At the ML-r²SCAN with HSE06 band edges level, Mo3Si on AlN(000-1) (remark: this method failed a lab check) shows an electron barrier height of 2.36 eV.
According to ML-r²SCAN with HSE06 band edges, the Ti3Sb/AlGaN2(0001) interface (remark: this method failed a lab check) has an electron barrier height of 0.87 eV.
According to ML-r²SCAN with HSE06 band edges, the TiIr3/6H-SiC(0001) interface (remark: this method failed a lab check) has an electron barrier height of 1.33 eV.
At the ML-r²SCAN with HSE06 band edges level, the NbPt2/Si(111) interface, with Zn segregated at the interface (remark: this method failed a lab check) shows an electron barrier height of 0.71 eV.
At the ML-r²SCAN with HSE06 band edges level, the CuAl2/AlGaN2(0001) interface (remark: this method failed a lab check) shows an electron barrier height of 0.98 eV.
According to ML-r²SCAN with HSE06 band edges, the MoB/ZnO(000-1) interface (remark: this method failed a lab check) has an electron barrier height of -0.18 eV.
According to ML-r²SCAN with HSE06 band edges, YSn3 on 3C-SiC(001) (remark: this method failed a lab check) has an electron barrier height of 0.33 eV.
According to ML-r²SCAN with HSE06 band edges, V3Rh on BAs(110) (remark: this method failed a lab check) has an electron barrier height of 1.34 eV.
According to ML-r²SCAN with HSE06 band edges, the VPd3/CdZnTe2(001) interface (remark: this method failed a lab check) has an electron barrier height of 0.80 eV.
At the ML-r²SCAN with HSE06 band edges level, the NbB/diamond(110) interface (remark: this method failed a lab check) shows an electron barrier height of 4.34 eV.
At the ML-r²SCAN with HSE06 band edges level, the TaPt2/Si(111) interface, with Zr segregated at the interface (remark: this method failed a lab check) shows an electron barrier height of 0.58 eV.
According to ML-r²SCAN with HSE06 band edges, the ZrPt3/AlSb(001) interface (remark: this method failed a lab check) has an electron barrier height of 1.00 eV.
At the ML-r²SCAN with HSE06 band edges level, the Sr5Ge3/ZnO(0001) interface (remark: this method failed a lab check) shows an electron barrier height of -0.59 eV.
According to ML-r²SCAN with HSE06 band edges, the Pd3B/SiGe(110) interface (remark: this method failed a lab check) has an electron barrier height of 0.74 eV.
According to ML-r²SCAN with HSE06 band edges, the AuAl2/c-BN(001) interface (remark: this method failed a lab check) has an electron barrier height of 2.73 eV.
At the ML-r²SCAN with HSE06 band edges level, LuB2 on 6H-SiC(0001) (remark: this method failed a lab check) shows an electron barrier height of 1.03 eV.
At the ML-r²SCAN with HSE06 band edges level, the RhGe/Si(110) interface (remark: this method failed a lab check) shows an electron barrier height of 0.61 eV.
According to ML-r²SCAN with HSE06 band edges, the YGe/AlN(000-1) interface (remark: this method failed a lab check) has an electron barrier height of 2.57 eV.
At the ML-r²SCAN with HSE06 band edges level, Ru2Si on Ge(111) (remark: this method failed a lab check) shows an electron barrier height of 0.66 eV.
At the ML-r²SCAN with HSE06 band edges level, the PtGe2/AlN(10-10) interface (remark: this method failed a lab check) shows an electron barrier height of 2.78 eV.
At the ML-r²SCAN with HSE06 band edges level, the TaV2/InAlAs2(110) interface (remark: this method failed a lab check) shows an electron barrier height of 0.48 eV.
At the ML-r²SCAN with HSE06 band edges level, the PdAs2/AlGaN2(10-10) interface (remark: this method failed a lab check) shows an electron barrier height of 1.99 eV.
At the ML-r²SCAN with HSE06 band edges level, the VCoSi/SiGe(110) interface (remark: this method failed a lab check) shows an electron barrier height of 0.66 eV.
According to ML-r²SCAN with HSE06 band edges, the TiZn2/InAs(110) interface (remark: this method failed a lab check) has an electron barrier height of -0.53 eV.